{"formula": "MgAl2O2S2", "sg": "C2", "xc": "ML-r2SCAN shifted to the HSE06 gap", "onset of direct absorption at 1 per μm [eV]": 4.99}